| Formula | Space group | Method | Result |
|---|---|---|---|
| AgCu7Hf4Se20Sr8 | P1 | ML-HSE06 | high-frequency dielectric constant 6.61 |
| AcN (actinium nitride) | Fm-3m | ML-r2SCAN | high-frequency dielectric constant ε_∞ (r2SCAN) 10.4 |
| F7NaY2 | R-3m | ML-HSE06 | high-frequency dielectric constant 2.14 |
| AsAu4Rb5Sr3Te3 | P-1 | ML-r2SCAN | high-frequency dielectric constant 5.89 |
| LiZnPO4 (lithium zinc phosphate) | Pna21 | ML-HSE06 | high-frequency dielectric constant 2.53 |
| Ac2Mn3O12Sc4 | P42/ncm | ML-HSE06 | high-frequency dielectric constant 4.28 |
| F21LuZn3Zr3 | C2/c | ML-r2SCAN | high-frequency dielectric constant 2.31 |
| Ba2FeO8W | I-4 | ML-r2SCAN | high-frequency dielectric constant 3.74 |
| Br2S | R3 | ML-r2SCAN | high-frequency dielectric constant ε_∞ (r2SCAN) 4.65 |
| Ba3O9Sm4 | R32 | ML-r2SCAN0 | high-frequency dielectric constant 3.57 |
| Ag6Ge3S13Tl2Zn3 | P-1 | ML-HSE06 | high-frequency dielectric constant 6.05 |
| Sr2TiO4 (strontium orthotitanate) | P4122 | ML-HSE06 | high-frequency dielectric constant 3.81 |
| O4Pr2 | C2/m | ML-r2SCAN | high-frequency dielectric constant ε_∞ (r2SCAN) 4.09 |
| Ba15O17Sn | Pmm2 | ML-r2SCAN and r2SCAN+rVV10 | high-frequency dielectric constant 3.81 |
| GaLuO3 | Pnma | ML-r2SCAN | high-frequency dielectric constant 4.19 |
| EuMg3RuNO10 | P-1 | ML-HSE06 | high-frequency dielectric constant 4.52 |